Machine-learning estimates, not calculations

When substitutional Cr on the Si sublattice diffusing with a Si vacancy with charge -2 in SiC (F-43m) (3C) is calculated with surrogate r2SCAN, the energy barrier for diffusion (excluding formation) is 3.99 eV.